To the reader: each result here is what a machine-learned model estimates the named functional would give, not a calculation or measurement. Some random noise has been added.

ML-predicted r2SCAN best-site segregation energy (interface minus semiconductor interior) for Zn at an interstitial site located at the Ge(001)/Mo3Ge boundary (remark: an idealized interface): -2.16 eV.
Entry for Zn on a host lattice site at the interface that Si(001) forms with Ni3Ge (remark: an idealized interface): ML-predicted r2SCAN interface segregation energy (referenced to the dopant inside the semiconductor, negative if the best interface site attracts it) = -1.95 eV.
Turning to a film of Sb(0001) on LaGaO3(120) (orthorhombic perovskite structure) with 12.2 atoms/nm² of Cl at the interface (remark: not checked against measurements), the ML-predicted r2SCAN separation energy per unit area (after relaxation, impurity kept on the side that minimizes the energy) amounts to 0.2 J/m².
As for a defect pair in SiGe, ordered as zinc blende (the real alloy is random) with one Mn atom in place of a host Ge atom next to Be at a site normally held by Si (remark: all defects neutral), the pairwise binding energy with ML-predicted HSE06 comes out at 0.7 eV.
ML-predicted HSE06 predicts the pair binding energy (neutral charge states, negative if unbound) for interstitial Nb and the Mg_Si substitutional defect on neighbouring sites in 4H-SiC to be about 4.2 eV.
Modelling the 1NN complex of one Cd atom in place of a host Si atom with interstitial Pt in SiO2 with ML-predicted HSE06, one finds that the binding energy (energy released when two neutral defects form a neutral pair) is about 6.9 eV.
For reference, the ML-predicted HSE06 neutral-pair binding energy for the Na_i defect and the Ca_Si substitutional defect side by side in SiC (F-43m) is 3.20 eV.
